# Surrogate-model predictions

Task: estimate the ML-r²SCAN result for tetragonal SrAg$_{6}$Sb$_{2}$ in No. 123.
Answer: reflectivity at the dip wavelength 42.3 %

Q: What does ML-r²SCAN give for Sc4MgRu2Zn in R-3m?
A: The reflectivity at the dip wavelength is 42.9 %.

Task: estimate the ML-r²SCAN result for cubic SrPdAu$_{4}$ in No. 216.
Answer: reflectivity at the dip wavelength 48.5 %

Task: estimate the ML-r2SCAN+rVV10 result for tetragonal Ta$_{8}$InBi in No. 107.
Answer: reflectivity at the dip wavelength 45.9 %

Task: estimate the ML-r²SCAN result for monoclinic Ni$_{4}$Sn$_{3}$Ge$_{3}$Ir$_{4}$Pd$_{26}$ in No. 12.
Answer: reflectivity at the dip wavelength 57.0 %

Task: estimate the ML-r²SCAN result for V6MnZr in Pm-3.
Answer: reflectivity at the dip wavelength 53.8 %

Task: estimate the ML-r²SCAN result for cubic LiZr$_{3}$Pt$_{2}$N in No. 227.
Answer: reflectivity at the dip wavelength 38.6 %

Q: What does ML-r²SCAN give for rhombohedral Mg$_{6}$PtCu in No. 166?
A: The reflectivity at the dip wavelength is 62.4 %.

Task: estimate the ML-r²SCAN result for Zr8MoSn2 in Immm.
Answer: reflectivity at the dip wavelength 49.8 %

Task: estimate the ML-r²SCAN result for triclinic LaIn$_{2}$SiGe$_{6}$Rh in No. 2.
Answer: reflectivity at the dip wavelength 54.6 %

Task: estimate the ML-r²SCAN result for triclinic Sc$_{2}$Ru$_{5}$SiMg$_{2}$ in No. 1.
Answer: reflectivity at the dip wavelength 45.8 %

Task: estimate the ML-r²SCAN result for rhombohedral BaCa$_{2}$Ru in No. 166.
Answer: reflectivity at the dip wavelength 48.4 %

Q: What does ML-r²SCAN give for rhombohedral LaIrCuZn in No. 160?
A: The reflectivity at the dip wavelength is 51.9 %.

Task: estimate the ML-r²SCAN result for orthorhombic Zn$_{3}$Ni$_{4}$In$_{4}$ in No. 71.
Answer: reflectivity at the dip wavelength 50.1 %

Q: What does ML-r²SCAN give for trigonal ScHf$_{2}$C$_{2}$ in No. 164?
A: The reflectivity at the dip wavelength is 32.3 %.

Task: estimate the ML-r²SCAN result for tetragonal SnNb$_{9}$ in No. 123.
Answer: reflectivity at the dip wavelength 50.5 %

Task: estimate the ML-r²SCAN result for tetragonal Ca$_{5}$PdRh$_{4}$ in No. 123.
Answer: reflectivity at the dip wavelength 40.4 %

Task: estimate the ML-r²SCAN result for monoclinic BaLa$_{2}$ScS$_{4}$ in No. 10.
Answer: reflectivity at the dip wavelength 8.3 %

Q: What does ML-r2SCAN+rVV10 give for Sc6In3B3CN2 in Fmmm?
A: The reflectivity at the dip wavelength is 43.3 %.

Task: estimate the ML-r²SCAN result for orthorhombic MoLaAgSi$_{3}$ in No. 69.
Answer: reflectivity at the dip wavelength 45.0 %

Task: estimate the ML-r²SCAN result for triclinic Zr$_{8}$ZnCu$_{2}$GePt$_{3}$ in No. 2.
Answer: reflectivity at the dip wavelength 43.4 %

Task: estimate the ML-r²SCAN result for cubic SrPd$_{2}$ in No. 227.
Answer: reflectivity at the dip wavelength 44.7 %

Task: estimate the ML-r2SCAN+rVV10 result for Zr3IrSe8 in R-3m.
Answer: reflectivity at the dip wavelength 27.4 %

Q: What does ML-r²SCAN give for tetragonal Ga$_{2}$PtIn in No. 123?
A: The reflectivity at the dip wavelength is 65.0 %.

Q: What does ML-r2SCAN+rVV10 give for Sc4GeTe4 in C2/m?
A: The reflectivity at the dip wavelength is 36.1 %.

Task: estimate the ML-r²SCAN result for monoclinic Ca$_{2}$Au$_{2}$ZnAl$_{3}$ in No. 8.
Answer: reflectivity at the dip wavelength 50.6 %

Q: What does ML-r²SCAN give for tetragonal TaFe$_{9}$ in No. 123?
A: The reflectivity at the dip wavelength is 51.5 %.

Q: What does ML-r²SCAN give for Zr6Ti9Se5 in I4/m?
A: The reflectivity at the dip wavelength is 48.8 %.

Q: What does ML-r²SCAN give for Hf4LiInN2 in P-6m2?
A: The reflectivity at the dip wavelength is 46.4 %.

Q: What does ML-r²SCAN give for monoclinic Sc$_{2}$Rh$_{2}$GaAl$_{3}$ in No. 8?
A: The reflectivity at the dip wavelength is 44.2 %.

Q: What does ML-r²SCAN give for Cu2AlBi4 in C2/m?
A: The reflectivity at the dip wavelength is 64.0 %.

Q: What does ML-r²SCAN give for trigonal Nb$_{4}$Ni$_{2}$ZrN in No. 164?
A: The reflectivity at the dip wavelength is 52.3 %.